Within ML-r2SCAN+rVV10 with HSE06 band edges, the orthorhombic V2MoO8 (100)/cubic Ar (111) interface is found to have a band offset VBM(V2MoO8) − VBM(Ar) of 2.93 eV.